{"compound": "SbCrO3", "space_group": "#161", "method": "ML-r²SCAN + spin-orbit coupling", "conduction spin splitting coefficient α [eV Å]": 0.138}
{"compound": "C3Br10Cl10O2", "space_group": "#2", "method": "ML-r²SCAN + spin-orbit coupling", "conduction spin splitting coefficient α [eV Å]": 0.000}
{"compound": "P13H11NS2", "space_group": "#8", "method": "ML-r²SCAN + spin-orbit coupling", "conduction spin splitting coefficient α [eV Å]": 0.079}
{"compound": "rubidium thorium iodide (Rb2ThI6)", "space_group": "#82", "method": "ML-r²SCAN + spin-orbit coupling", "conduction spin splitting coefficient α [eV Å]": 0.083}
{"compound": "barium calcium sulfide (Ba2CaS3)", "space_group": "#164", "method": "ML-r²SCAN + spin-orbit coupling", "conduction spin splitting coefficient α [eV Å]": 0.000}
{"compound": "LaMgAuTe3", "space_group": "P21/m", "method": "ML-r²SCAN + spin-orbit coupling", "conduction spin splitting coefficient α [eV Å]": 0.000}
{"compound": "LaAl2SbP2O11", "space_group": "#11", "method": "ML-r²SCAN + spin-orbit coupling", "conduction spin splitting coefficient α [eV Å]": 0.000}
{"compound": "rubidium yttrium bromide (RbYBr4)", "space_group": "#12", "method": "ML-r²SCAN + spin-orbit coupling", "conduction spin splitting coefficient α [eV Å]": 0.000}
{"compound": "Ag2Sc4O7", "space_group": "P63/mmc", "method": "ML-r²SCAN + spin-orbit coupling", "conduction spin splitting coefficient α [eV Å]": 0.000}
{"compound": "Rb6Bi6PtAu2 intermetallic", "space_group": "#2", "method": "ML-r²SCAN + spin-orbit coupling", "conduction spin splitting coefficient α [eV Å]": 0.000}
{"compound": "rubidium sodium platinum oxide (Rb3NaPtO4)", "space_group": "#14", "method": "ML-r²SCAN + spin-orbit coupling", "conduction spin splitting coefficient α [eV Å]": 0.000}
{"compound": "Cs3KHg2Ge2", "space_group": "Pm", "method": "ML-r²SCAN + spin-orbit coupling", "conduction spin splitting coefficient α [eV Å]": 0.216}